1. 1L-MoTe₂ on a CoSi₂(110) electrode: ML-r²SCAN+rVV10 unrelaxed work of separation 0.82 J/m²
2. amorphous Fe82Ti18 oxide: ML-r²SCAN+rVV10 (remark: a learned potential made the glass) density 4.91 g/cm³
3. GaAs₀.₅₆₂₅P₀.₄₃₇₅/Al₀.₇₅Ga₀.₂₅As₀.₆₂₅P₀.₃₇₅ interface, pseudomorphic on InP(001): ML-HSE06 with spin–orbit coupling (remark: this method failed a lab check) hole barrier from the first layer into the second 0.41 eV
4. rhombohedral Ba₂Mg₃Al (R3̄m, rhombohedral): ML-DFT-r2SCAN predicted band gap 0.00 eV
5. orthorhombic Ra₄Se₃S (Pmn2₁, orthorhombic), Na interstitial (Naᵢ): an ML model of the study of a defect (r²SCAN, against HSE06's band edges) (remark: further charges may be stable) defect's formation energy in mid-gap, under the growth that favours it -0.53 eV
6. Hf3Fe4Mn4 (Immm): ML-DFT-r2SCAN plasma frequency 2.37 eV
7. monoclinic BiSc₆S₃ (P2₁/m, monoclinic), (Sc_S + S_Sc) defect complex, charge: 0: ML-DFT-r2SCAN energy to exchange two nearby atoms 3.53 eV
8. amorphous SiO2/HfO2 with an oxide layer of 50% Lu and 50% Ca: ML-DFT-r2SCAN (remark: a learned potential made the glass; this method failed a lab check; the HfO2 is largely crystalline) threshold shift -0.595 V
9. BaSn₀.₂₅Ti₀.₇₅O₃/Ba₀.₅Pb₀.₅Zr₀.₅Ge₀.₅O₃ interface, pseudomorphic on KNbO₃(001): an ML model of a dielectric-dependent hybrid with spin–orbit coupling (remark: this method failed a lab check) electron barrier from the first layer into the second 1.49 eV
10. Cmce LaOS(201) on Pbca HfO2(010): ML-r²SCAN+rVV10 with HSE06 band edges valence offset (film less substrate) 3.23 eV
11. rhombohedral AgIr₄Zn₃(022̄1) surface (R3̄m, rhombohedral): ML-DFT-r2SCAN adsorption energy of S by r2SCAN -2.26 eV
12. Ba(110)/zircon-structured YVO₄(110) interface: ML-r²SCAN+rVV10 with HSE06 band edges electron barrier 0.18 eV
13. Si₀.₂₁₈₇₅Ge₀.₇₈₁₂₅/In₀.₁₂₅Al₀.₈₇₅As₀.₃₇₅P₀.₆₂₅ interface, pseudomorphic on GaAs(001): ML-HSE06 with spin–orbit coupling (remark: this method failed a lab check) electron barrier from the first layer into the second -0.16 eV
14. Hf (P63/mmc), dilute Cr solute: ML-DFT-r2SCAN heat of solution from its element 0.82 eV
15. orthorhombic RbCuCdSe₂(110) surface (Cmme, orthorhombic): ML-r²SCAN+rVV10 surface energy 0.40 J/m²
16. hexagonal BaSrGa₂Ge₂ (P6₃/mmc, hexagonal): ML-DFT-r2SCAN plasma frequency 3.14 eV